According to ML-DFT (r2SCAN), C$_{14}$H$_{16}$CuN$_8$O$_{10}$ (space group P$\bar{1}$) has a hole effective mass of 23 m_0.
At the ML-r2SCAN+rVV10 level, Rb$_2$PuSe$_3$ (space group C2/m) shows a hole effective mass of 3.1 m_0.
According to ML-r2SCAN+rVV10, RbMg$_4$AsP$_2$ (space group P4/mmm) has a hole effective mass of 1.0 m_0.
According to ML-r2SCAN+U, Ti2P5O16 (space group P2/c) has a hole effective mass of 13 m_0.
At the ML-r2SCAN+rVV10 level, In$_2$LaPuS$_4$ (space group P2/m) shows a hole effective mass of 0.7 m_0.
At the ML-DFT (r2SCAN) level, Na$_{18}$Dy$_2$MoW$_3$O$_{24}$ (space group P$\bar{4}$) shows a hole effective mass of 19 m_0.
At the ML-r2SCAN+rVV10 level, C16H14N2O5 (space group P-1) shows a hole effective mass of 9 m_0.
According to ML-r2SCAN+rVV10, Se$_{14}$H$_{11}$BrF$_3$N (space group P$\bar{1}$) has a hole effective mass of 4 m_0.
According to ML-r2SCAN+U, YScCr$_2$O$_8$ (space group F222) has a hole effective mass of 5 m_0.
At the ML-DFT (r2SCAN) level, SrSnN$_2$ (space group I$\bar{4}$2d) shows a hole effective mass of 1.0 m_0.
At the ML-DFT (r2SCAN) level, AlP3O9 (space group P21/c) shows a hole effective mass of 8 m_0.
At the ML-r2SCAN+rVV10 level, Ge$_3$Se$_2$S (space group P3m1) shows a hole effective mass of 0.4 m_0.
At the ML-r2SCAN, averaged at 300 K, over all directions level, KLiZnSe$_2$ (space group I$\bar{4}$m2) shows an average hole effective mass of 1.0 m_0.
At the ML-HSE06 with spin-orbit coupling where it matters, averaged at 300 K, over all directions level, LaYGa6N8 (space group P-1) shows a HSE06 mean hole effective mass m$_h$* of 2.0 m_0.
According to ML-r2SCAN, averaged at 300 K, over all directions, ZnAl$_2$P$_2$S (space group Imm2) has an average hole effective mass of 0.6 m_0.
At the ML-DFT (r2SCAN) level, LaY$_{15}$O$_{24}$ (space group C2) shows a hole effective mass of 6 m_0.